Estimates for ideal, clean interfaces

Within ML-r²SCAN+rVV10, cubic ScRh₃(100) covered by cubic Al(100) is found to have a work of interfacial separation of 6.23 J/m^2.